Surrogate-model predictions

At the estimated HSE06 level, interstitial O beside substitutional Al on the Hf sublattice in HfO2 (Pca21) (remark: shallow levels aren't counted) shows a transition level for -1/-3 relative to the VBM of 2.59 eV.